Formula	Symmetry	Theory	Total magnetic moment per atom [Bohr magnetons per atom]
Cr3Ni12Pd	P4/mmm	ML-DFT (r2SCAN)	0.359